Machine-learning estimates, not calculations

monoclinic ZrO2, Fe-Ta pair (Fe_{i}–Ta_{Zr}) / surrogate hybrid DFT (HSE06) / complex binding energy (energy cost of separating the pair) for neutral pair from neutral constituents 0.26 eV
monoclinic InGaZnO4 in P2/m, Li-Fe pair (Li_{Zn}–Fe_{Ga}), an ordered alloy / ML-predicted hybrid DFT (HSE06) / complex binding energy (energy cost of separating the pair) for Fe_{Ga}× + Li_{Zn}× → (Fe_{Ga}–Li_{Zn})× 0.29 eV
CuAu-I ordered In0.5Ga0.5As in P-4m2, Sb-Hf pair (Sb_{Ga}–Hf_{In}), an ordered alloy / ML-predicted hybrid DFT (HSE06) / complex binding energy (energy cost of separating the pair) for Hf_{In}• + Sb_{Ga}•• → (Hf_{In}–Sb_{Ga})••• -0.52 eV
β-Ga2O3 in C2/m, C-Ti pair (C_{i}–Ti_{Ga}) / estimated hybrid DFT (HSE06) / complex binding energy (energy cost of separating the pair) for Fermi level at the host's own trapped hole's level -0.78 eV
monoclinic ordered Hf0.5Zr0.5O2 in Pc, F-vacancy pair (F_{i}–V_{Zr}), an ordered alloy / estimated hybrid DFT (HSE06) (remark: shallow levels aren't counted) / acceptor level (0/−1) above E_v 1.07 eV
sinoite (Si2N2O), vacancy-Re pair (V_{N}–Re_{Si}) / ML-estimated hybrid DFT (HSE06) / complex binding energy (energy cost of separating the pair) for Re_{Si}• + V_{N}× → (Re_{Si}–V_{N})• 2.14 eV
4H-SiC, Sc-Mo pair (Sc_{Si}–Mo_{Si}) / surrogate hybrid DFT (HSE06) / complex binding energy (energy cost of separating the pair) for Mo_{Si}• + Sc_{Si}′ → (Mo_{Si}–Sc_{Si})× 0.66 eV
HfSiO4 in I41/amd, C on Si's site next to W on Hf's site / surrogate hybrid DFT (HSE06) (remark: shallow levels aren't counted) / transition level (0/−2) above E_v 5.52 eV